Predictions of a model fitted to DFT for real and hypothetical materials (not first-principles results).

ML-HSE run on AgScO2 (R-3m, no. 166), Mn_Sc center (remark: further charges may be stable) finished: transition level above valence band (+1/0) = 1.2 eV
ML-HSE run on InAl15Si8Se8 (C2, no. 5), In_i center (remark: further charges may be stable) finished: transition level above valence band (+1/0) = 1.6 eV
ML-HSE run on CdMg2Te3 (Fdd2, no. 43), Dy_Cd center (remark: further charges may be stable; 4f levels left out) finished: transition level above valence band (+1/0) = 2.5 eV
ML-r2SCAN with HSE06 band edges run on orthorhombic As2O5, F_O center (remark: further charges may be stable) finished: transition level above valence band (+1/0) = 3.5 eV
ML-HSE run on AgMgGaSe3 (Cm, no. 8), Fe_Mg center (remark: further charges may be stable) finished: transition level above valence band (+1/0) = 0.0 eV
ML-HSE run on Al4ZnS7 (I4_1/amd, no. 141), Al_i center (remark: further charges may be stable) finished: transition level above valence band (+1/0) = 2.8 eV
ML-DD-RSH-CAM run on BaP10 (Cmc2_1, no. 36), Se_P center (remark: further charges may be stable) finished: transition level above valence band (+1/0) = 1.4 eV
ML-r2SCAN with HSE06 band edges run on SrZnSbF (P4/nmm, no. 129), Cr_Zn center (remark: further charges may be stable) finished: transition level above valence band (+1/0) = 0.2 eV
ML-HSE run on MgCdTe2 (Pmc21), Cd on Te's site (remark: further charges may be stable) finished: transition level above valence band (+1/0) = 1.4 eV
ML-HSE run on Zn2MoSiN4 (Pc, no. 7), N_i center (remark: further charges may be stable) finished: transition level above valence band (+1/0) = 0.5 eV
ML-r2SCAN with HSE06 band edges run on BiAlO4 (P-42_1m, no. 113), Ni_Bi center (remark: further charges may be stable) finished: transition level above valence band (+1/0) = 0.7 eV
ML-HSE run on LaSb3Te6 (R-3m, no. 166), Te_La center (remark: further charges may be stable) finished: transition level above valence band (+1/0) = 0.5 eV
ML-HSE run on Na5USe5 (C2/m, no. 12), Se_i center (remark: further charges may be stable) finished: transition level above valence band (+1/0) = 0.5 eV
ML-r2SCAN with HSE06 band edges run on Ca6GaN5 (P6_3/mcm, no. 193), Ca_i center (remark: further charges may be stable) finished: transition level above valence band (+1/0) = 1.6 eV
ML-HSE run on La4Mo3S12 (P1, no. 1), La_i center (remark: further charges may be stable) finished: transition level above valence band (+1/0) = 1.1 eV
ML-HSE run on La2O2S (P-3m1, no. 164), Bi_S center (remark: further charges may be stable) finished: transition level above valence band (+1/0) = 1.6 eV
ML-HSE run on Sr4AlNbO8 (P2_1/c, no. 14), Fe_Sr center (remark: further charges may be stable) finished: transition level above valence band (+1/0) = 2.0 eV
ML-HSE run on Cu2ZnSnSeS3 (P1, no. 1), P_Sn center (remark: further charges may be stable) finished: transition level above valence band (+1/0) = 0.9 eV
ML-DD-RSH-CAM run on NaLaSe2 (C2/m, no. 12), F_Se center (remark: further charges may be stable) finished: transition level above valence band (+1/0) = 3.1 eV
ML-r2SCAN with HSE06 band edges run on Zn3Te2S (Cc, no. 9), In_Zn center (remark: further charges may be stable) finished: transition level above valence band (+1/0) = 2.0 eV
ML-r2SCAN with HSE06 band edges run on Na2HPO3 (P2_1/c, no. 14), P_i center (remark: further charges may be stable) finished: transition level above valence band (+1/0) = 3.8 eV
ML-r2SCAN with HSE06 band edges run on ZrOSe (P213), F on O's site (remark: further charges may be stable) finished: transition level above valence band (+1/0) = 2.9 eV
ML-DD-RSH-CAM run on zinc-blende ZnO, N_O center (remark: further charges may be stable) finished: transition level above valence band (+1/0) = 1.3 eV
ML-r2SCAN with HSE06 band edges run on CaGe2O5 (Pbam), Li on Ca's site (remark: further charges may be stable) finished: transition level above valence band (+1/0) = 0.5 eV
ML-HSE run on AgCd2AlO4 (I-42m, no. 121), F_O center (remark: further charges may be stable) finished: transition level above valence band (+1/0) = 1.4 eV
ML-HSE run on Cd3Se2S (Cc), Li on Cd's site (remark: further charges may be stable) finished: transition level above valence band (+1/0) = 0.0 eV
ML-r2SCAN with HSE06 band edges run on BaZn2Si2S7 (Cmcm, no. 63), Va_S center (remark: further charges may be stable) finished: transition level above valence band (+1/0) = 1.3 eV
ML-DD-RSH-CAM run on Y3GaTe6 (Cmc21), Te vacancy (remark: further charges may be stable) finished: transition level above valence band (+1/0) = 1.4 eV
ML-HSE run on Fe4B6O15 (R3, no. 146), O_i center (remark: further charges may be stable) finished: transition level above valence band (+1/0) = 0.9 eV
ML-r2SCAN+rVV10 with HSE06 band edges run on Cu2HgSiTe3S (Cm), Au on Si's site (remark: further charges may be stable) finished: transition level above valence band (+1/0) = 0.1 eV
ML-HSE run on BaTiO3 (R3m, no. 160), La_Ba center (remark: further charges may be stable) finished: transition level above valence band (+1/0) = 3.6 eV
ML-DD-RSH-CAM run on Mg3HgO4 (Cmmm), interstitial H (remark: further charges may be stable) finished: transition level above valence band (+1/0) = 3.2 eV